Estimates for ideal, clean interfaces

ZrSi2(010) on cubic GeTe(100) was studied in estimated r²SCAN+rVV10 (remark: this method failed a lab check: work of separation), where its work of separation equals 1.93 J/m².
RbCaF3(100) on hexagonal GaN(10-10) was studied in estimated r²SCAN+rVV10, where its work of separation equals 1.12 J/m².